Estimated by a model fitted to DFT

With estimated HSE06, we obtain for the Mo_W-Sb_W pair in bulk 2H-WSe2 a complex binding energy with E_F at the conduction band's bottom of -0.15 eV. With surrogate HSE06, we obtain for the first-neighbour pair formed by the Mn_Si substitutional defect and interstitial C in 4H-SiC a binding energy (positive if they attract) (between neutral defects) of 2.25 eV. Calculations on one Si atom in place of a host As atom directly beside the Li-on-Ga substitution in ZB GaAs with surrogate HSE06 yield a pair binding energy (Li_Ga(0) + Si_As(-1) → Li_Ga–Si_As(-1)) of 0.52 eV. Calculations on Si in interstitial configuration, q = -2 in GaP (zinc-blende) with ML-estimated r2SCAN yield a hopping barrier for long-range diffusion of 0.97 eV.